Hf6PdAg5 (Cmmm, no. 65)
functional: ML-r2SCAN
colour parameter L*: 77

La2Pd4Zn3 (Cmce, no. 64)
functional: ML-r2SCAN
colour parameter L*: 76

La2AgB4Al3 (C2221)
functional: ML-r2SCAN
colour parameter L*: 78

Na2Sc3Cu3Pd6 (Cm, no. 8)
functional: ML-r2SCAN
colour parameter L*: 75

YHgPd3 (I-4m2, no. 119)
functional: ML-r2SCAN
colour parameter L*: 77

Re3Ge (P4/mmm, no. 123)
functional: ML-r2SCAN
colour parameter L*: 79

Sm8ZrPd7Sb16 (I-4m2, no. 119)
functional: ML-r2SCAN
colour parameter L*: 75

Zr2Sc3Ti3V2Rh2Au5 (P-62m, no. 189)
functional: ML-r2SCAN
colour parameter L*: 78

Ga3Si2Pt24Au3 (I-42m, no. 121)
functional: ML-r2SCAN
colour parameter L*: 84

BaZn2In2 (C2/m, no. 12)
functional: ML-r2SCAN
colour parameter L*: 80

SrRh4Ti6 (I-42m, no. 121)
functional: ML-r2SCAN
colour parameter L*: 76

Zr6Co5Cu (Immm, no. 71)
functional: ML-r2SCAN+rVV10
colour parameter L*: 74